According to ML-r2SCAN+SOC, LiCuS (P4₁22) has a conduction spin splitting of 0.0 meV. According to ML-r2SCAN+SOC, KLiPbF₆ (P-31c) has a conduction spin splitting of 0.0 meV. According to ML-r2SCAN+SOC, Rb₄HfS₄ (P-1) has a conduction spin splitting of 0.0 meV. At the ML-r2SCAN+SOC level, NaMnSeS (P21) shows a conduction spin splitting of 1.7 meV. At the ML-r2SCAN+SOC level, NaScSnS₃ (P2₁/m) shows a conduction spin splitting of 0.0 meV. According to ML-r2SCAN+SOC, CsSCl₃ (Ibam) has a conduction spin splitting of 0.0 meV. According to ML-r2SCAN+SOC, CaHg₂F₆ (P-62m) has a conduction spin splitting of 0.0 meV. According to ML-r2SCAN+SOC, K₂AgPS₄ (Pmn2₁) has a conduction spin splitting of 0.0 meV. According to ML-r2SCAN+SOC, CdAsSe (C2) has a conduction spin splitting of 0.2 meV. At the ML-r2SCAN+SOC level, Dy₉Y₃Co₃Ag₉Sb₁₆ (C2) shows a conduction spin splitting of 1.6 meV. According to ML-r2SCAN+SOC, SrYGaS₄ (P2₁/m) has a conduction spin splitting of 0.0 meV. According to ML-r2SCAN+SOC, CaTi2O5 (Pmmn) has a conduction spin splitting of 0.0 meV. According to ML-r2SCAN+SOC, Na₃La₂Mg₃SiP₁₇ (Pnma) has a conduction spin splitting of 0.0 meV. According to ML-r2SCAN+SOC, Na₃AgF₄ (Cmmm) has a conduction spin splitting of 0.0 meV. According to ML-r2SCAN+SOC, Li2Mg3Ge2 (R3m) has a conduction spin splitting of 0.1 meV. At the ML-r2SCAN+SOC level, Rb₂Ca₃Br₈ (C2/m) shows a conduction spin splitting of 0.0 meV. At the ML-r2SCAN+SOC level, K₈Tl₃Nb₂O₆F₉ (I4/mmm) shows a conduction spin splitting of 0.0 meV. At the ML-r2SCAN+SOC level, NbGaSe4 (Pmn21) shows a conduction spin splitting of 0.9 meV. At the ML-r2SCAN+SOC level, K₂LiBP₂ (P1) shows a conduction spin splitting of 0.0 meV. According to ML-r2SCAN+SOC, CaSrAg2P2 (P-3m1) has a conduction spin splitting of 0.0 meV. At the ML-r2SCAN+SOC level, B3Sc2Ga3O12 (Ia-3d) shows a conduction spin splitting of 0.0 meV. According to ML-r2SCAN+SOC, Ba₂Ge₂Se₅ (Pnma) has a conduction spin splitting of 0.0 meV. According to ML-r2SCAN+SOC, CsK₅TaVTe₄Se₄ (I-42m) has a conduction spin splitting of 0.0 meV. According to ML-r2SCAN+SOC, CdB₂O₄ (C2/c) has a conduction spin splitting of 0.0 meV. According to ML-r2SCAN+SOC, Y₄Pr₄O₁₁ (Pm) has a conduction spin splitting of 0.4 meV. At the ML-r2SCAN+SOC level, Ba3InP3 (Cmce) shows a conduction spin splitting of 0.0 meV. According to ML-r2SCAN+SOC, ordered Rb₀.₅Na₁.₅SeO₃ (P-3) has a conduction spin splitting of 0.0 meV. According to ML-r2SCAN+SOC, PbZnOSe (Pnma) has a conduction spin splitting of 0.0 meV. According to ML-r2SCAN+SOC, Cs3P11 (Cm) has a conduction spin splitting of 0.3 meV. According to ML-r2SCAN+SOC, Mg₂HgSe₃ (Cc) has a conduction spin splitting of 0.0 meV. According to ML-r2SCAN+SOC, alpha-K₂Te₂ has a conduction spin splitting of 0.0 meV. According to ML-r2SCAN+SOC, C₁₅H₁₈N₂O₂S (P-1) has a conduction spin splitting of 0.0 meV.